Rough figures, taken from calculations and perturbed at random

[approximate HSE06] Si2N2O (Cmc21), one C atom in place of a host N atom immediately neighbouring a vacancy on the N sublattice (remark: C_N–v_N can rearrange into a lower defect): transition level for -1/-2 relative to the VBM = 4.78 eV
[approximate HSE06] zinc-blende ZnSe (F-43m), substitutional In on the Zn sublattice paired with Li replacing a Zn atom: binding energy of the complex formed via In_Zn(+1) + Li_Zn(-1) → In_Zn–Li_Zn(0) = 0.56 eV
[approximate HSE06] germanium, N at a site normally held by Ge as a nearest neighbour of As substituting for Ge: binding energy for As_Ge(+1) + N_Ge(-1) → As_Ge–N_Ge(0) = 1.18 eV
[approximate HSE06] bixbyite In2O3, Mo atom occupying an In site paired with Zn on the In site: defect-pair binding energy for Mo_In(+3) + Zn_In(-1) → Mo_In–Zn_In(+2) = 1.37 eV
[approximate HSE06] α-quartz SiO2 (P3221), Zr on Si's site next to Zr on Si's site: energy of the +1/0 transition above the valence band top = 0.26 eV
[approximate HSE06] 4H-SiC, Sc_Si-V_C complex: binding energy (positive if they attract) (Sc_Si(-1) + v_C(0) → Sc_Si–v_C(-1)) = 2.72 eV
[approximate HSE06] θ-Al2O3, Hf-on-Al substitution and N occupying one O site on neighbouring sites: binding energy of the 0 complex = 0.97 eV
[approximate HSE06] polar orthorhombic HfO2, substitutional aluminum on the hafnium sublattice next to strontium in place of one hafnium atom (remark: the host may rearrange around Al_Hf–Sr_Hf(-1)): thermodynamic -1/-3 level above the valence band = 1.31 eV
[approximate HSE06] CaF2 (Fm-3m), first-neighbour pair formed by the H_i defect and O at a site normally held by F (remark: the host may rearrange around O_F(+1)): energy gain upon O_F(+1) + H_i(+1) → O_F–H_i(+2) = -0.62 eV
[approximate HSE06] Hf0.5Zr0.5O2 in hafnia's polar orthorhombic form, with Hf and Zr in alternate (001) planes, V_O-V_Zr complex (remark: the host may rearrange around v_O–v_Zr(0); v_Zr can rearrange into a lower defect): binding energy of the pair in charge state 0 = 2.3 eV
[approximate HSE06] beta-Ga2O3, one Ca atom in place of a host Ga atom immediately neighbouring one Be atom in place of a host Ga atom (remark: the host may rearrange around Be_Ga–Ca_Ga(+1)): transition level above valence band (+1/0) = 0.7 eV
[approximate HSE06] InGaZnO4 (P2/m), substitutional Li on the Zn sublattice paired with a vacancy on the In site, an ordered alloy (remark: Li_Zn–v_In(0) can rearrange into a lower defect; the host may rearrange around Li_Zn–v_In(0); the host may rearrange around Li_Zn–v_In(-1); Li_Zn–v_In can rearrange into a lower defect): thermodynamic charge transition level (0/-1) from the valence band = 0.48 eV
[approximate HSE06] wurtzite GaN, complex of a C_N substitution and calcium replacing a gallium atom: +2/-1 level relative to the VBM = 1.45 eV
[approximate HSE06] ZB GaAs, N on As's site next to interstitial Li: binding energy (positive if they attract) (Fermi level at mid-gap) = -0.29 eV
[approximate HSE06] HfSiO4, interstitial Pd atom in charge state +2, zircon-type: migration barrier (along [0 0 1]) = 0.6 eV
[approximate HSE06] bixbyite Y2O3, substitutional Ca on the Y sublattice paired with substitutional Ge on the Y sublattice: binding energy of the +1 complex = 1.01 eV